compound & space group & system & functional & remark & result \\
\hline
Ti$_{5}$AuMg$_{4}$O$_{16}$ & P1 & - & ML-DFT (r2SCAN) & - & B$_{0}$ 146 GPa \\
glassy Al$_{2}$O$_{3}$-La$_{2}$O$_{3}$-MgO-SiO$_{2}$ (molar ratio 30.8:23.1:40:6.2) & - & - & ML-DFT (r2SCAN) & a learned potential made the glass & estimated bandgap energy with band tails included 4.0 eV \\
amorphous Sb92Sr8 oxide & - & - & ML-DFT (r2SCAN) & a learned potential made the glass & estimated bandgap energy with band tails included 2.4 eV \\
Sr$_{2}$SBr$_{2}$ & P$\bar{3}$m1 & - & ML-r2SCAN+rVV10 & - & isotopically pure average lattice thermal conductivity at room temperature (r2SCAN, BTE) 2.6 W/(m·K) \\
In$_{0.4375}$Ga$_{0.5625}$P/Si$_{0.875}$Ge$_{0.125}$ heterostructure grown on Si$_{0.5}$Ge$_{0.5}$(001) & - & - & ML-HSE06 + SOC & this method failed a lab check & band offset VBM(In$_{0.4375}$Ga$_{0.5625}$P) − VBM(Si$_{0.875}$Ge$_{0.125}$) -0.2 eV \\
crystalline Ta$_{3}$YN$_{4}$ in contact with a-SiO$_{2}$ & - & - & ML-DFT (r2SCAN) & a learned potential made the glass & unrelaxed W$_{sep}$ 1.1 J/m2 \\
SiC(110) [F$\bar{4}$3m]/Ba$_{2}$PbO$_{4}$(001) & - & - & ML-r2SCAN+rVV10 & this method failed a lab check & separation work 1.8 J/m2 \\
Al$_{2}$PdNi$_{2}$SnTi$_{2}$ & P$\bar{4}$m2 & - & ML-DFT (r2SCAN) & - & modulus of rigidity (G) 56 GPa \\
Pt$_{8}$Ce$_{2}$B & Amm2 & (100) surface plane & ML-RPBE & - & RPBE adsorption energy of N 0.0 eV \\
Ba$_{7}$Sb$_{4}$O & C2/m & - & ML-hybrid DFT (HSE06) & without LO-TO splitting & top zone-centre optical mode 310 cm⁻¹ \\
CsBr & Fm$\bar{3}$m & at T = 300 K & ML-r2SCAN+rVV10 & - & isotopically pure κ$_{ph}$ 1.5 W/(m·K) \\
glassy Te$_{74}$In$_{26}$ & - & - & ML-r2SCAN with HSE06's shift & a learned potential made the glass; this method failed a lab check & estimated optical band gap (Tauc) 0.8 eV \\
Bi7Ga4 & P-6m2 & (11-23) surface & ML-DFT (r2SCAN) & - & E$_{vac}$ − E$_{F}$ 4.1 eV \\
AuBSe$_{2}$ & I4/mmm & - & ML-r2SCAN+rVV10 & - & estimated E$_{g}$ 0.1 eV \\
SnCrYMgO$_{6}$ & P$\bar{1}$ & - & ML-r2SCAN+U and HSE06 & - & electronic dielectric constant 4.0 \\
GaP & C2/m & Zn interstitial & an ML model of the study of a defect (r2SCAN+rVV10, against HSE06's band edges) & further charges may be stable & E$_{f}$(defect) at E$_{F}$ = (E$_{V}$ + E$_{C}$)/2 for the most favorable chemical potentials 2.4 eV \\
PtScF$_{5}$ & C2/c & (010) surface plane, from the bulk band edges & ML-hybrid DFT (HSE06) & - & E$_{vac}$ − E$_{VBM}$ 7.7 eV \\
Rh$_{2}$NiZr & P4/mmm & - & ML-DFT (r2SCAN) & - & room-temperature resistivity 12 micro-ohm cm \\
Zn$_{3}$Zr$_{3}$Ge & Fd$\bar{3}$m & neutral Zr-site vacancy, Zr-rich & ML-DFT (r2SCAN) & - & defect formation energy 2.4 eV \\
Pd(001) on B-ended Ta2B(001) (CuAl2 structure) & - & - & ML-r2SCAN+rVV10 & this method failed a lab check & ideal work of separation (W$_{sep}$) 4.9 J/m2 \\
Nb(110) on WC-ended W2C(110) (ζ-Fe2N structure) & - & - & ML-r2SCAN+rVV10 & this method failed a lab check & ideal work of separation (W$_{sep}$) 4.9 J/m2 \\
SnY$_{5}$P$_{4}$ & Immm & (105) surface plane & ML-DFT (r2SCAN) & - & E$_{vac}$ − E$_{F}$ 4.0 eV \\
Ba5GeTe6 & C2/m & - & ML-r2SCAN+rVV10 & - & formation enthalpy -1.7 eV/atom \\
Au$_{2}$Ti & I4/mmm & - & ML-DFT (r2SCAN) & without LO-TO splitting & top zone-centre optical mode 218 cm⁻¹ \\